GaAl4Sb5 [Imm2], neutral Sb vacancy, Sb-rich chemical potentials by ML-r2SCAN+rVV10 => formation energy 3.65 eV
Y5Hf [Cmmm], neutral Y vacancy, Y-rich by ML-r²SCAN => formation energy 1.57 eV